Learned estimates of DFT results for materials that may not exist (not simulated directly)

* Sc5Sn3 [P63/mcm]: ML-r2SCAN resistivity ρ at 300 K 83 μΩ cm
* VPd6Sb [P4/mmm, no. 123]: ML-r2SCAN resistivity ρ at 300 K 42 μΩ cm
* LuScNi [P21/m, no. 11]: ML-r2SCAN resistivity ρ at 300 K 100 μΩ cm
* LaPt2Ta [P6222, no. 180]: ML-PBEsol + SOC resistivity ρ at 300 K 78 μΩ cm
* CaMg9Ti3Nb2Ir8 [I4/mmm]: ML-r2SCAN resistivity ρ at 300 K 29 μΩ cm
* Gd3Ni6Ga2 [Im-3m, no. 229]: ML-PBEsol resistivity ρ at 300 K 102 μΩ cm
* YScSnS [R-3m, no. 166]: ML-r2SCAN resistivity ρ at 300 K 47 μΩ cm
* HfGe2 (hafnium digermanide) [Cmcm, no. 63]: ML-PBEsol + SOC resistivity ρ at 300 K 27 μΩ cm